Properties predicted by machine learning for possibly hypothetical materials

Calculations on CuBiO₂ [P6₃/mmc, #194] with ML-r2SCAN yield a polaron binding energy for holes of 127 meV.
Calculations on KHgSbBr₆ [P312, #149] with ML-DD-r²SCANH with spin-orbit coupling yield an E_g^dir − E_g (DD-r2SCANH) of 0.200 eV.
Calculations on Ga on Ca's site in CaBi2O4 [C2/c] (in the growth that favours it most) with ML-r²SCAN with HSE06 band edges (remark: further charges may be stable) yield a formation energy E_f of the defect with charge +1 for a Fermi level at the top of the valence band of -1.40 eV.
With ML-r2SCAN, we obtain for TaSnB2 [Pnma] a ρ × λ (worst axis) of 41.1 ×10⁻¹⁶ Ω m².